Machine-learning estimates, not calculations

| compound | theory | remark | work of separation [J/m2] |
|---|---|---|---|
| Au (111) (Fm-3m)/TaNi3 (010) (Pmmn) junction | ML-predicted r2SCAN+rVV10 | - | 3.5 |
| ScAs (100) (Fm-3m)/CaP (10-10) (P-62m) junction | ML-predicted r2SCAN+rVV10 | this method failed a lab check: work of separation | 1.2 |
| NiMnSb (100) (F-43m)/PbS (100) (Fm-3m) junction | ML-predicted r2SCAN+rVV10 | this method failed a lab check: work of separation | 1.7 |
| Mo3B2 (100) (P4/mbm)/OsAl2 (001) (I4/mmm) junction | ML-predicted r2SCAN+rVV10 | this method failed a lab check: work of separation | 4.4 |
| Nb3Au (110) (Pm-3n)/DyH2 (110) (Fm-3m) junction | ML-predicted r2SCAN+rVV10 | - | 2.5 |
| Fm-3m GeTe(110) on Pnma AlO2H(100) | ML-predicted r2SCAN+rVV10 | - | 0.4 |
| BaHI (001) (P4/nmm)/SrZnO2 (101) (Pnma) junction | ML-predicted r2SCAN+rVV10 | - | 0.3 |
| Gd3GaO6 (110) (Cmc21)/CaCd2Sb2 (10-11) (P-3m1) junction | ML-predicted r2SCAN+rVV10 | - | 0.7 |
| LaMg (100) (Pm-3m)/TbZn (100) (Pm-3m) junction | ML-predicted r2SCAN+rVV10 | - | 2.1 |
| P4/mmm TiAl(001) on P21/m TaSe3(001) | ML-predicted r2SCAN+rVV10 | - | 3.4 |
| ZnAl2O4 (110) (Fd-3m)/Cu3NbSe4 (110) (P-43m) junction | ML-predicted r2SCAN+rVV10 | - | 0.9 |
| P63/m Nb3Se4(11-20) on Pnma CaH2(001) | ML-predicted r2SCAN+rVV10 | this method failed a lab check: work of separation | 0.6 |
| Fdd2 Sr3P4(100) on P21/c SrBiO3(010) | ML-predicted r2SCAN+rVV10 | - | 2.2 |
| R-3m YOF(0001) on P-3m1 MgBe2N2(0001) | ML-predicted r2SCAN+rVV10 | - | 0.5 |
| P63/mmc Pt2B(10-10) on P63/mmc Hf2S(0001) | ML-predicted r2SCAN+rVV10 | - | 5.2 |
| P21/c MoO2(10-1) on Fd-3m YIr2(110) | ML-predicted r2SCAN+rVV10 | - | 2.6 |
| ZrGe (010) (Pnma)/ZrH2 (101) (I4/mmm) junction | ML-predicted r2SCAN+rVV10 | - | 2.3 |
| Cu2CdSnS4 (001) (I-42m)/Sr2Sn (001) (Pnma) junction | ML-predicted r2SCAN+rVV10 | - | 1.2 |
| Al (111) (Fm-3m)/Li2ZrF6 (10-10) (P-31m) junction | ML-predicted r2SCAN+rVV10 | this method failed a lab check: work of separation | 0.2 |
| AgCd2GaS4 (100) (Pmn21)/BN (110) (F-43m) junction | ML-predicted r2SCAN+rVV10 | - | 0.4 |
| BaSb2O6 (11-20) (P-31m)/BaSiO3 (001) (P212121) junction | ML-predicted r2SCAN+rVV10 | - | 0.8 |
| Y2C (0001) (R-3m)/YVO4 (100) (I41/amd) junction | ML-predicted r2SCAN+rVV10 | this method failed a lab check: work of separation | 2.1 |
| Cu2SnS3 (010) (Cc)/BaSiN2 (010) (Cmce) junction | ML-predicted r2SCAN+rVV10 | - | 0.7 |
| NiAl (110) (Pm-3m)/Li2AgSb (110) (F-43m) junction | ML-predicted r2SCAN+rVV10 | this method failed a lab check: work of separation | 1.7 |
| I4/m Ti4O5(101) on Cmce Ga(100) | ML-predicted r2SCAN+rVV10 | - | 2.6 |
| Hf2N2S (0001) (P-3m1)/BiAlO3 (11-20) (R3c) junction | ML-predicted r2SCAN+rVV10 | - | 1.5 |
| Pm-3m BaNbO3(100) on P63/mmc CuAlO2(10-10) | ML-predicted r2SCAN+rVV10 | this method failed a lab check: work of separation | 1 |
| Im-3m Li(111) on Fm-3m Cu(111) | ML-predicted r2SCAN+rVV10 | - | 2 |
| NdMg2 (111) (Fd-3m)/HfO2 (101) (P42/nmc) junction | ML-predicted r2SCAN+rVV10 | this method failed a lab check: work of separation | 1.5 |
| Pd (111) bonded to LiCl (110) | ML-predicted r2SCAN+rVV10 | this method failed a lab check: a work of adhesion's change between two substrates | 0.7 |
| TiGa3 (001) (I4/mmm)/Cr3C (011) (Pnma) junction | ML-predicted r2SCAN+rVV10 | - | 4.3 |
| RhTe (10-11) (P63/mmc)/In (101) (I4/mmm) junction | ML-predicted r2SCAN+rVV10 | - | 2.1 |